Compound & Symmetry & Method & Remark & Result \\
\hline
SmZrScAlCuRh & Imma & ML-r2SCAN & 4f moments left out & magnetisation 0.038 T \\
Th2AgIn & Pmm2 & ML-r2SCAN & - & interband ε2 (0.75 eV) 63 \\